Surrogate-model predictions

| crystal | case | method | result |
|---|---|---|---|
| monoclinic HfO2 | W_Hf–Na_Hf complex | ML-hybrid DFT (HSE06) | binding energy (positive if they attract) (Na_Hf(-3) + W_Hf(+1) → Na_Hf–W_Hf(-2)) 0.98 eV |
| 3C-CSi | Zr_C–Ga_Si complex | ML-hybrid DFT (HSE06) | binding energy (positive if they attract) (between neutral defects) 2.04 eV |
| beta-Ga2O3 | Li_i–V_O complex | surrogate hybrid DFT (HSE06) | binding energy (positive if they attract) (v_O(0) + Li_i(+1) → v_O–Li_i(+1)) 0.17 eV |
| GaN | Y_Ga–As_N complex | ML-hybrid DFT (HSE06) | binding energy (positive if they attract) (As_N(+1) + Y_Ga(0) + h⁺ → As_N–Y_Ga(+2)) -0.04 eV |
| alpha-Al2O3 | Sn_Al–N_O complex | estimated hybrid DFT (HSE06) | binding energy (positive if they attract) (N_O(-1) + Sn_Al(+1) → N_O–Sn_Al(0)) 1.25 eV |
| Si | N_i–Fe_i complex | surrogate hybrid DFT (HSE06) | binding energy (positive if they attract) (Fe_i(+1) + N_i(0) → Fe_i–N_i(+1)) 1.27 eV |